Surrogate-model predictions

Crystal & Space group & System & Functional & Result \\
\hline
InGaAs2 & P-4m2 & migration of interstitial Pt, ordered zinc-blende, charge +2 & ML-r2SCAN & migration energy 0.8 eV \\
C & - & Si on the C site paired with a C vacancy with charge 0, diamond-cubic & surrogate r2SCAN & migration energy 8.11 eV \\
CdTe & - & interstitial P in the +1 charge state, zinc-blende & surrogate HSE06 & rate-limiting migration barrier 0.58 eV \\
bixbyite Sc2O3 & - & Ag on interstitial sites with charge 0 & ML-predicted r2SCAN & migration barrier 1.08 eV \\
BeO & - & interstitial Zr atoms in charge state +4, wurtzite & surrogate r2SCAN & migration enthalpy 2.77 eV \\
SnO & - & +1 state of Pd in interstitial configuration, tetragonal & ML-HSE06 & hopping barrier for long-range diffusion 0.59 eV \\
InP & - & mobile interstitial Ba carrying total charge +2, zinc-blende & ML-estimated r2SCAN & migration energy 1.27 eV \\
InGaZnO4 & P2/m & migration of interstitial Nb, ordered crystalline, charge +2 & ML-predicted r2SCAN & long-range migration barrier 1.13 eV \\
MgO & - & Nb_Mg-V_Mg pair in charge state -1, rock-salt & ML-HSE06 & diffusion barrier 3.09 eV \\
bixbyite In2O3 & - & Mo on interstitial sites [+2] & estimated r2SCAN & kinetic barrier to long-range diffusion 1.62 eV \\
bcc Nb & - & He interstitial & estimated r2SCAN & activation energy for migration 0.16 eV \\
ZnTe & - & Ti interstitial with charge +3, zinc-blende & ML-estimated r2SCAN & kinetic barrier to long-range diffusion 1.43 eV \\
3C-SiC & - & Zr interstitial in the 0 charge state & estimated HSE06 & rate-limiting migration barrier 1.73 eV \\
AlAs & - & O interstitial carrying total charge 0, zinc-blende & estimated r2SCAN & long-range migration barrier 2.1 eV \\
La2O3 & P-3m1 & 0 state of interstitial Mg, hexagonal & ML-estimated HSE06 & hopping barrier for long-range diffusion 0.94 eV \\
ZnO & P63mc & Pt migration by the interstitial mechanism, wurtzite, charge +2 & ML-predicted r2SCAN & migration barrier 1.31 eV \\
Rh & - & He(i), fcc & ML-predicted r2SCAN & migration enthalpy 0.32 eV \\
bulk hexagonal BN & - & K interstitial, q = +1 & estimated r2SCAN & migration energy 0.28 eV \\
MoS2 & - & diffusing Cu interstitials carrying total charge +2, bulk 2H & ML-predicted r2SCAN & migration enthalpy 0.64 eV \\
ZnSe & - & +2 state of interstitial Sn atoms, zinc-blende & ML-estimated HSE06 & energy barrier for diffusion (excluding formation) 1.04 eV \\
ZrO2 & P42/nmc & C migration by the interstitial mechanism, tetragonal, charge -2 & ML-estimated r2SCAN & energy barrier for diffusion (excluding formation) 1.51 eV \\
Al2O3 & R-3c & Al-site P with an adjacent Al vacancy carrying total charge -1, corundum & ML-r2SCAN & migration energy 2.7 eV \\
rutile SnO2 & - & +1 state of substitutional As on the O sublattice diffusing with a O vacancy & ML-predicted r2SCAN & migration enthalpy 2.48 eV \\
Si2N2O & Cmc21 & Te_i^+2, orthorhombic & surrogate r2SCAN & migration barrier 0.97 eV \\
HfZrO4 & - & interstitial Cr atom [0], ordered ferroelectric & surrogate HSE06 & activation energy for migration 1.89 eV \\
α-quartz SiO2 & - & As_O bound to a nearest-neighbour O vacancy with charge +1 & surrogate r2SCAN & diffusion barrier 3.93 eV \\
rock-salt TaC & - & F interstitial & ML-r2SCAN & activation energy for migration 1.43 eV \\
LaAlO3 & - & interstitially diffusing Pt [+2], rhombohedral & estimated HSE06 & migration barrier 2.43 eV \\
TiC & Fm-3m & As migration by the vacancy mechanism, rock-salt, on C's site, paired with a vacancy of C & ML-r2SCAN & migration energy 4.59 eV \\
TiO2 & P42/mnm & +3 state of As(i), rutile & ML-estimated r2SCAN & migration barrier 1.36 eV \\
zircon, ZrSiO4 & - & interstitially diffusing Fe in charge state +1 & ML-r2SCAN & migration enthalpy 0.41 eV \\
CaF2 & Fm-3m & +1 state of the interstitial In atom, fluorite-type & ML-predicted r2SCAN & activation energy for migration 1.11 eV \\